ML-estimated energy gap of Sn₀.₄₁Ge₀.₅₉O is 1.6 eV at RT. ML-estimated refractive index of Sm2Co2S5 is 3.40 at RT. ML-estimated energy gap of Te₀.₈W₃.₂O₉ is 2.4 eV at RT. ML-estimated formation enthalpy per atom of caesium tetrachloroaurate is -1.14 eV/atom at RT. ML-estimated energy gap of CsRbP₂AuS₉ is 2.0 eV at RT. ML-estimated energy gap of Ba₂Si₀.₇₅Ge₀.₂₅Se₄ is 2.5 eV at RT. ML-estimated formation enthalpy per atom of Eu₂CoMoO₆ is -2.61 eV/atom at RT. ML-estimated elastic constant C12 of Sc₀.₃₈Zr₀.₆₂ is 57 GPa at RT. ML-estimated volume per atom of Gd4Ge2S3O7 is 15.30 Å³ at RT. ML-estimated energy gap of Cs₇Fe₄S₈ is 1.7 eV at RT. ML-estimated elastic constant C12 of CeZrInCo is 68 GPa at RT. ML-estimated electron work function of Ru₀.₂₅Pd₀.₇₅S₁.₉₆ is 5.90 eV at RT.